Neural-network predictions for materials that may not exist:

ML-r2SCAN with HSE06 band edges gives Se on F's site in Rb2PdF6 in Fm-3m (in the growth that favours it most) (remark: further charges may be stable) a defect formation energy ΔH_D,q (q = +1, E_F = E_V) of -0.04 eV.

ML-r2SCAN+U gives SrFe4O7 in P-31m a F_vib(298 K) of 35 meV atom⁻¹.

ML-r2SCAN meta-GGA gives Zn6Ni5Ir2Pd in P1 a Poisson's ratio σ of 0.337.

ML-r2SCAN with HSE06 band edges gives antisite Sn on the Zn sublattice in ZnSnO3 in Pnma (at the allowed chemical potentials that minimize its formation energy) (remark: further charges may be stable) a defect formation energy ΔH_D,q (q = 0, E_F = E_V) of 1.30 eV.

ML-r2SCAN meta-GGA predicts that CrMn2Cu in Fm-3m has a spin polarization at E_F of -12 %.

ML-r2SCAN meta-GGA gives YCaMg in Cmcm an average interband dielectric loss factor ε″ over the 800–2500 nm band of 30.2.

ML-r2SCAN meta-GGA predicts that CaLa2Sc3Sn4Ge2 in I4/mmm has a C12 of 50 GPa.

ML-r2SCAN+rVV10 gives Na3SrEu2BiSb2 in P-1 an energy difference from the first conduction band to the next with the same spin of 0.20 eV.

ML-r2SCAN+rVV10 predicts that Ca2AuAs in Fm-3m has a mean phonon frequency of 119 cm⁻¹.

ML-r2SCAN meta-GGA predicts that Sc2Pt6B in Fm-3m has an ε_2^inter(1.5 eV) of 23.1.

ML-r2SCAN shifted to the HSE06 gap gives K2CeTe3O12 in R-3m a direct absorption onset at α = 1 μm⁻¹ of 3.98 eV.

ML-r2SCAN meta-GGA predicts that KAgCd2Cl6 in Pa-3 has a mass density of 3.71 g cm⁻³.